However they are worded, all statements below give machine-learned estimates of the named method's results, not calculations or measurements. Some random noise has been added.

For Cr(110) on NbO(110) (niobium monoxide structure) with an amount of Cl equivalent to 0.83 ML trapped beneath the film (remark: this method has passed no lab check, and failed one on pairs that react), the ML-estimated r2SCAN+rVV10 relaxed adhesion energy (work per area to split the interface, minimized over which surface keeps the impurity) is 2.0 J/m2.
The table lists the ML-estimated r2SCAN+rVV10 work of separation (relaxed separated slabs minus the joined interface, per unit area, with the impurity on its preferred side) for Co(0001) in contact with Al-ended γ-LiAlO2-type LiAlO2(101) across an interface containing 1.1e15 H atoms per square centimetre (remark: this method failed a lab check: a work of adhesion's change between two substrates) as 0.9 J/m².
The separation energy per unit area (after relaxation, impurity kept on the side that minimizes the energy) obtained with ML-estimated r2SCAN+rVV10 for the Ag(001)/rock salt-type TiC(001) interface after the addition of Cr impurities at 2.7e14 cm⁻² (remark: this method has passed no lab check, and failed one on pairs that react) is 1.61 J/m2.
The ML-estimated r2SCAN value of the relaxed separation work (lower of the values for leaving the impurity on the film or on the substrate) for the Pt(111)-on-wurtzite-type ZnO(10-10) interface carrying 12.9 atoms of F per square nanometre (remark: not checked against measurements) is 1.1 J/m2.
Using ML-estimated r2SCAN+rVV10, we find that the relaxed work of adhesion for an overlayer of Tl(0001) on Zr-ended Zr2SnC(0001) (211 MAX structure) with 4.4 atoms of B per square nanometre at the buried interface (remark: this method has passed no lab check, and failed one on pairs that react) is 2.2 J/m2.
As for the CuAu(101)/rutile-type SnO2(101) stack with 4.4e14 H atoms per square centimetre between the layers (remark: not checked against measurements), the relaxed separation work (lower of the values for leaving the impurity on the film or on the substrate) with ML-estimated r2SCAN comes out at about 0.20 J/m².
For a system consisting of Ni(111)/TaN(001) (rock salt structure) with 12.5 atoms of F per square nanometre between film and substrate (remark: this method has passed no lab check, and failed one on pairs that react), the ML-estimated r2SCAN+rVV10 interfacial work of separation is 1.0 J/m2.
When the Ir(111)/M′-fergusonite-type YTaO4(010) interface with an amount of B equivalent to 1/2 ML (remark: this method failed a lab check: a work of adhesion's change between two substrates) is treated with ML-estimated r2SCAN+rVV10, the relaxed work of separation (impurity left on the energetically preferred surface) is about 1.80 J/m².
